Machine-learning estimates, not calculations

[ML-r2SCAN+rVV10] PdGe (101)/Ti2O3 (0001) junction: work of separation = 2.04 J/m²
[ML-r2SCAN+rVV10] Cu2CdGeS4 (010)/PtS (110) junction: work of separation = 0.76 J/m²
[ML-r2SCAN+rVV10] ferroelectric orthorhombic ZrO2 (100)/MgTe2 (100) junction: work of separation = 0.64 J/m²
[ML-r2SCAN+rVV10] Fm-3m PaAs(100) on P63/mmc Co(0001): work of separation = 3.79 J/m²
[ML-r2SCAN+rVV10] Na2O (110)/SiO2 (100) [P41212] junction: work of separation = 3.26 J/m²
[ML-r2SCAN+rVV10] Pt (111)/GeS (100) junction (remark: this method failed a lab check: work of separation): work of separation = 1.75 J/m²
[ML-r2SCAN+rVV10] Mo2N (001)/Sr2TiO4 (001) junction (remark: this method failed a lab check: work of separation): work of separation = 1.14 J/m²
[ML-r2SCAN+rVV10] SrPd2 (111)/Pd (111) junction: work of separation = 2.66 J/m²
[ML-r2SCAN+rVV10] Pm-3m Ba3SnO(111) on P2/c LuTaO4(010) (remark: this method failed a lab check: work of separation): work of separation = 1.05 J/m²
[ML-r2SCAN+rVV10] Pd3S (001)/SrPd5 (10-10) junction: work of separation = 2.7 J/m²
[ML-r2SCAN+rVV10] Ba2ZrS4 (001)/ZnO (10-10) junction: work of separation = 1.46 J/m²
[ML-r2SCAN+rVV10] La2BiO2 (103)/Li (110) junction: work of separation = 1.03 J/m²
[ML-r2SCAN+rVV10] NaMgF3 (010)/TiO2 (112) [I41/amd] junction: work of separation = 1.14 J/m²
[ML-r2SCAN+rVV10] 1T'-MoTe2 (001)/TaB2 (0001) junction: work of separation = 1.74 J/m²
[ML-r2SCAN+rVV10] TaB (111)/monoclinic Al2O3 (100) junction (remark: this method failed a lab check: work of separation): work of separation = 1.2 J/m²
[ML-r2SCAN+rVV10] I4/mmm La2O2Te(103) on R-3m RbTmS2(10-14): work of separation = 1.09 J/m²
[ML-r2SCAN+rVV10] Ta2AlC (0001)/MgCN2 (01-12) junction (remark: this method failed a lab check: work of separation): work of separation = 1.53 J/m²
[ML-r2SCAN+rVV10] RuB2 (100)/Pd5B2 (201) junction: work of separation = 3.6 J/m²
[ML-r2SCAN+rVV10] cubic TaN (100)/Ca4Al6O13 (100) junction (remark: this method failed a lab check: work of separation): work of separation = 1.97 J/m²
[ML-r2SCAN+rVV10] RbNdO2 (0001)/In2Si2O7 (010) junction: work of separation = 0.95 J/m²
[ML-r2SCAN+rVV10] NbIr3 (100)/TlInS2 (10-10) junction (remark: this method failed a lab check: work of separation): work of separation = 2.33 J/m²
[ML-r2SCAN+rVV10] R3m Sb2TeSe2(0001) on Pca21 HfO2(110): work of separation = 0.51 J/m²
[ML-r2SCAN+rVV10] LiTa3O8 (110)/SnO (001) junction: work of separation = 0.28 J/m²
[ML-r2SCAN+rVV10] Ta (110) on RhSi (110) (remark: this method has passed no lab check, and failed one on pairs that react): work of separation = 4.2 J/m²